| crystal | space group | case | theory | remark | (+/0) thermodynamic transition level above the valence band edge [eV] |
|---|---|---|---|---|---|
| HgCdTe2 | Pmn21 | Mn on Hg's site | ML-HSE06 | further charges may be stable | 0.0 |
| O5 Pu1 Te1 | #4 | O vacancy ($\mathrm{V_{O}}$) | ML-DD-RSH-CAM | further charges may be stable | 2.6 |